In place of calculations or measurements, all entries below give a machine-learned model's estimate of what the named method would yield. Some random noise has been added.

The predicted segregation energy (dopant energy at the best interface site minus that inside the semiconductor) for carbon on a host lattice site at the Si(111) face beneath a layer of Hf5Si3 (remark: an idealized interface), using surrogate r²SCAN, is -0.90 eV.
With surrogate r²SCAN, the interfacial segregation energy for an interface between a-Sn0.6Zn0.4O1.6 and Si(001) containing a single titanium interstitial (remark: an idealized interface; a learned potential made the glass) is -2.40 eV.
We report the surrogate HSE total binding energy (neutral cluster relative to all its separate neutral parts, positive if bound) for the vacancy-dopant cluster B3SbV in diamond cubic Si (Fd-3m) as about 4.1 eV.
With surrogate HSE, the binding energy (positive if they attract) (between neutral defects) for a complex of a Nb interstitial and S replacing N in alpha-GaN is about 1.0 eV.
The segregation energy (minimum dopant energy over interface sites minus its energy within the semiconductor) for an interface between Yb and Ge(110) containing the tellurium-on-Ge substitution (remark: an idealized interface), according to surrogate r²SCAN, is -3.04 eV.
The table lists the surrogate r²SCAN segregation energy (negative when the best interface site is more stable than a site inside the semiconductor) for one sodium atom in an interstitial position at the interface between VRh3 and Si(111) (remark: an idealized interface) as about -2.2 eV.
With exchange and correlation described by surrogate r²SCAN, the segregation energy per dopant atom for indium on the Si sublattice at the boundary between SiGe(001) and a film of Cr (bcc) (remark: an idealized interface) is about -0.9 eV.
For the Cu_i-Br_C complex in zinc-blende silicon carbide, surrogate HSE gives the binding energy E_b for neutral pair from neutral constituents (isolated defects minus complex) as about -0.06 eV.
This section concerns the NiAl(110)-on-VSi2(11-21) (C40 structure) interface carrying a sheet density of 4.8e14 manganese atoms per cm² (remark: not checked against measurements), whose interfacial work of separation in surrogate r²SCAN is 2.5 J/m².
